ML-r²SCAN+rVV10 with HSE06 band edges predicts that cubic indium phosphide (111)A covered by tetragonal Ca₃BN₃(110), lattice match 2 has a VBM of the film relative to the substrate of 0.32 eV.
ML-r²SCAN+rVV10 with HSE06 band edges gives tetragonal Ba₂ZrO₄(001) covered by rhombohedral alumina(01-12) a VBM of the film relative to the substrate of -0.12 eV.
ML-r²SCAN+rVV10 with HSE06 band edges gives monoclinic tantalum oxynitride (100) covered by β-ThCl₄(001) a VBM of the film relative to the substrate of -0.62 eV.
ML-r²SCAN+rVV10 with HSE06 band edges predicts that cubic cadmium sulfide (110) covered by monoclinic bismuth oxide (010), lattice match 2 has a VBM of the film relative to the substrate of -0.08 eV.
ML-r²SCAN+rVV10 with HSE06 band edges gives rhombohedral RbHoSe₂(10-14) covered by orthorhombic strontium zirconate (001) (remark: 4f levels left out) a VBM of the film relative to the substrate of -2.47 eV.
ML-r²SCAN+rVV10 with HSE06 band edges gives cubic zinc selenide (100) covered by cubic strontium selenide (100) a VBM of the film relative to the substrate of -0.41 eV.
ML-r²SCAN+rVV10 with HSE06 band edges predicts that P42/mnm MgF2(100) on Cmcm Gd3NbO7(111) (remark: 4f levels left out) has a VBM of the film relative to the substrate of -3.44 eV.
ML-r²SCAN+rVV10 with HSE06 band edges predicts that kesterite CZTS(001) covered by α-BaCu₂S₂(100) has a VBM of the film relative to the substrate of 0.25 eV.
ML-r²SCAN+rVV10 with HSE06 band edges predicts that rhombohedral RbSmSe₂(10-14) covered by orthorhombic Cd₂GeAs₄(100) (remark: 4f levels left out) has a VBM of the film relative to the substrate of 0.95 eV.
ML-r²SCAN+rVV10 with HSE06 band edges gives monoclinic yttrium disilicate (010) covered by trigonal MgBe₂N₂(0001) a VBM of the film relative to the substrate of 2.43 eV.
ML-r²SCAN+rVV10 with HSE06 band edges predicts that orthorhombic SrCaSn(001) covered by rock-salt lithium fluoride (100) has a VBM of the film relative to the substrate of -7.25 eV.
ML-r²SCAN+rVV10 with HSE06 band edges predicts that cubic yttrium nitride (100) covered by cubic argon(110) has a VBM of the film relative to the substrate of -7.08 eV.
ML-r²SCAN+rVV10 with HSE06 band edges predicts that I4/mmm La2O2Te(102) on I-42d SiO2(110) has a VBM of the film relative to the substrate of 4.52 eV.
ML-r²SCAN+rVV10 with HSE06 band edges predicts that cubic silicon(110) covered by tetragonal AlGaAs₂(100) [zincblende (110)] has a VBM of the film relative to the substrate of -0.26 eV.
ML-r²SCAN+rVV10 with HSE06 band edges gives Fm-3m LiBr(110) on Fddd RuGa2(111) a VBM of the film relative to the substrate of -3.50 eV.
ML-r²SCAN+rVV10 with HSE06 band edges gives tetragonal lanthanum copper oxyselenide (102) covered by β-ThCl₄(001) a VBM of the film relative to the substrate of -3.22 eV.